# Values estimated by a neural network for materials that may not exist (not calculations)

With ML-r2SCAN+rVV10, we obtain for Pca21 PtGeSe (010)/Pnma PtSi (101) (remark: this method failed a lab check) a W_sep of 1.68 J m-2.
Calculations on P2/c Lu2WO6 (001)/Pnma Pt3Ge2 (100) with ML-r2SCAN+rVV10 (remark: this method failed a lab check) yield a W_sep of 1.55 J m-2.
Calculations on I-42d CuInSe2 (101)/I4/mmm Sr3Ti2O7 (001) with ML-r2SCAN+rVV10 (remark: this method failed a lab check) yield a W_sep of 0.54 J m-2.
With ML-r2SCAN+rVV10, we obtain for R3c BiFeO3(11-20) on I-42m Cu2ZnSiTe4(001) (remark: this method failed a lab check) a W_sep of 0.71 J m-2.
With ML-r2SCAN+rVV10, we obtain for Pm-3m VIr3 (110)/F-43m BeSe (110) (remark: this method failed a lab check) a W_sep of 2.29 J m-2.
Calculations on Pna21 MgGeN2(100) on Fm-3m MgO(100) with ML-r2SCAN+rVV10 (remark: this method failed a lab check) yield a W_sep of 1.50 J m-2.
Calculations on Pnma CaZrO3(100) on Fm-3m PbS(100) with ML-r2SCAN+rVV10 (remark: this method failed a lab check) yield a W_sep of 0.78 J m-2.
With ML-r2SCAN+rVV10, we obtain for Fm-3m SrCl2 (110)/Cmcm CsCuO (110) (remark: this method failed a lab check) a W_sep of 0.35 J m-2.
Calculations on P4/nmm PrOI(001) on Fm-3m TiN(100) with ML-r2SCAN+rVV10 (remark: this method failed a lab check) yield a W_sep of 0.42 J m-2.
With ML-r2SCAN+rVV10, we obtain for R-3m RbYS2 (10-14)/Fm-3m LaN (100) (remark: this method failed a lab check) a W_sep of 0.81 J m-2.
With ML-r2SCAN+rVV10, we obtain for P-43m Cu3TaS4(110) on R-3m B(11-20) (remark: this method failed a lab check) a W_sep of 1.71 J m-2.
With ML-r2SCAN+rVV10, we obtain for Fm-3m Cu(100) on Pmn21 Ag3PS4(100), fit 2 (remark: this method failed a lab check) a W_sep of 1.46 J m-2.